# Learned estimates of DFT results for known or invented materials (not first-principles results)

ML-HSE06 gives YTiNb2Ag3S9 in P-1 a predicted band gap of 0.61 eV.
ML-r²SCAN+U predicts that MgCo$_{4}$O$_{8}$ in C2/m, no. 12 has a shear modulus of 69 GPa.
ML-r²SCAN predicts that a-SiO$_{2}$/(Tb,Ta)O$_{x}$/a-HfO$_{2}$ (Tb:Ta = 75:25 in the interlayer) (remark: a learned potential made the glass; this method failed a lab check; the HfO2 is largely crystalline) has a threshold shift of -0.288 V.
ML-r²SCAN+rVV10 predicts that 2L-ReAg$_{2}$Br$_{6}$ (remark: this method failed a lab check) has a work of separation of 0.241 J/m².
ML-r²SCAN gives Cu$_{2}$CaSiTe$_{2}$S$_{2}$ in C2, no. 5 an electronic permittivity of 7.60.
ML-r²SCAN with HSE06 band edges predicts that antisite magnesium on the germanium sublattice (Mg$_{\mathrm{Ge}}$) in MgZnGeO$_{4}$ in Imma, no. 74 (in the growth that favours it most) (remark: further charges may be stable) has a formation energy with Fermi level in mid gap of 2.09 eV.
ML-r²SCAN on a learned potential's paths gives praseodymium diffusion via vacancies in PrVO$_{4}$ in I4$_{1}$/amd, no. 141 (ion charge: 3, path: the easiest) a migration barrier of 2.29 eV.
ML-RPBE predicts that the (101) surface of Na$_{2}$LiRhH$_{4}$ in Cmcm, no. 63 has an adsorption energy of OH by RPBE of -0.41 eV.
ML-r²SCAN gives a dilute Mn dopant in Au a heat of solution from its element of -0.88 eV.
ML-r²SCAN+rVV10 with HSE06 band edges gives Pnma SrZrO3(001) on Fm-3m Rb2O(111) a valence offset (film less substrate) of -3.58 eV.
ML-r²SCAN gives amorphous Hf90Si5Ga5 oxynitride with 50% N (remark: a learned potential made the glass) a static dielectric constant of 23.6.
ML-r²SCAN predicts that CoTi deposited on a-SiO$_{2}$ (remark: a learned potential made the glass; this method failed a lab check) has an effective work function of 3.73 eV.